Estimates for ideal, clean interfaces

## P42/mnm TaO2(100) on Fd-3m Co3O4(111)
ML-estimated r2SCAN+rVV10 results
remark: this method failed a lab check: work of separation
work of separation: 1.16 J/m²